Estimates, from a fitted model

For each compound: ML-estimated lattice constant a [Å]; ML-estimated linear thermal expansion coefficient [10⁻⁶/K]; ML-estimated enthalpy of formation [eV/atom]; ML-estimated thermal conductivity [W/(cm K)]
YFePO (space group P4/nmm, no. 129) = 3.783 12 -2.13 0.051
La0.22Y0.78H3 (space group Fm-3m, no. 225) = 6.46 13 -0.62 0.0400
K2SiMgSe4 (space group I-42m, no. 121) = 8.49 28 -1.24 0.0100
K2MnCoC6N6 (space group Fm-3m, no. 225) = 9.82 14 -0.17 0.0246
Mg0.99Zr0.01Er2Co1.9 (space group P4/mbm, no. 127) = 7.73 13 -0.19 0.123
Na3In2Pd (space group Fd-3m) = 10.42 32 -0.31 0.288
EuAgSe2 (space group R3m, no. 160) = 4.731 15 -1.29 0.0096
YTi6Sn6 (space group P6/mmm) = 6.033 11 -0.52 0.063
KAgZnS2 (space group I4/mmm, no. 139) = 4.497 22 -0.89 0.0088
Zr2FeBaSb2 (space group R3m, no. 160) = 5.049 12 -0.77 0.0183
BaLi2GeO4 (space group P63cm) = 6.064 14 -2.54 0.0283
Sr2Nd2Ti2Zn2O11 (space group P4/mmm, no. 123) = 4.149 11 -3.16 0.0218
Cr3CoN (space group Pm-3m, no. 221) = 3.784 11 -0.26 0.111
Eu7CoI12 (space group R-3, no. 148) = 10.60 26 -1.74 0.0067
V0.04Nb0.96 (space group Im-3m) = 3.332 7.6 -0.03 0.379
K2PtBaC6N6 (space group Fm-3m, no. 225) = 10.06 19 -0.30 0.0191